Neural-network predictions for real and hypothetical materials (not simulated directly):

## ScNiSi/AlGaSb₂(001)
ML-r2SCAN results
energy per unit interface area: 0.58 J/m^2

## Pt2Ge on Si(001), with segregated Mo
ML-r2SCAN results
energy per unit interface area: -0.14 J/m^2

## VGe₂/AlGaSb₂(001)
ML-r2SCAN results
energy per unit interface area: 1.12 J/m^2

## Ti₃AlC₂/In₂AsP(001)
ML-r2SCAN results
energy per unit interface area: -0.97 J/m^2